Estimated by a model fitted to DFT

formula & method & remark & result \\
\hline
Mo$_3$Al$_2$C(100) on an InTe(100) substrate & surrogate r2SCAN+rVV10 & - & work per unit area to separate the interface into two free surfaces 1.81 J m-2 \\
CdCl$_2$(0001) on a Sr$_4$As$_2$O(001) substrate & surrogate r2SCAN+rVV10 & - & work per unit area to separate the interface into two free surfaces 0.27 J m-2 \\
P4/mmm CuAu(110) on I41/amd YVO4(110) & surrogate r2SCAN+rVV10 & this method failed a lab check: work of separation & work per unit area to separate the interface into two free surfaces 0.77 J m-2 \\
Ir(110) on a TiGa$_3$(112) substrate & surrogate r2SCAN+rVV10 & - & work per unit area to separate the interface into two free surfaces 4.61 J m-2 \\
NbB(111) on a Sr$_4$As$_2$O(101) substrate & surrogate r2SCAN+rVV10 & this method failed a lab check: work of separation & work per unit area to separate the interface into two free surfaces 1.62 J m-2 \\
Zr(10$\bar{1}$0) on a ZnTe(110) substrate & surrogate r2SCAN+rVV10 & this method failed a lab check: work of separation & work per unit area to separate the interface into two free surfaces 2.09 J m-2 \\
MgPd(110) on a MgAg(100) substrate & surrogate r2SCAN+rVV10 & - & work per unit area to separate the interface into two free surfaces 2.04 J m-2 \\
Fe(100) on a La$_2$BiO$_2$(101) substrate & surrogate r2SCAN+rVV10 & - & work per unit area to separate the interface into two free surfaces 1.61 J m-2 \\
Bi(0001) deposited on V-terminated SrVO$_3$(001) (cubic perovskite type) & surrogate r2SCAN+rVV10 & this method has passed no lab check, and failed one on pairs that react & reversible work per unit area to separate the interface into two free surfaces 0.57 J m-2 \\
P63/mcm Sc5Si3(10-10) on Fm-3m KI(110) & surrogate r2SCAN+rVV10 & this method failed a lab check: work of separation & work per unit area to separate the interface into two free surfaces 0.56 J m-2 \\
Mo(100) on a HoMg(110) substrate & surrogate r2SCAN+rVV10 & - & work per unit area to separate the interface into two free surfaces 3.35 J m-2 \\
HfSiS(001) on a SnO(001) substrate & surrogate r2SCAN+rVV10 & this method failed a lab check: work of separation & work per unit area to separate the interface into two free surfaces 0.29 J m-2 \\
Sr(111) on MgF2(110) (rutile structure) & surrogate r2SCAN+rVV10 & this method failed a lab check: a work of adhesion's change between two substrates & reversible work per unit area to separate the interface into two free surfaces 0.51 J m-2 \\
Pd(111) deposited on Sc-terminated ScB$_2$(0001) (aluminium diboride type) & surrogate r2SCAN+rVV10 & this method has passed no lab check, and failed one on pairs that react & reversible work per unit area to separate the interface into two free surfaces 5 J m-2 \\
BaTiF$_6$(10$\bar{1}$0) on a tetragonal ZrO$_2$(001) substrate & surrogate r2SCAN+rVV10 & - & work per unit area to separate the interface into two free surfaces 1.16 J m-2 \\
Zn$_2$PN$_3$(100) on a Ca$_2$Al$_2$O$_5$(010) substrate & surrogate r2SCAN+rVV10 & - & work per unit area to separate the interface into two free surfaces 1.38 J m-2 \\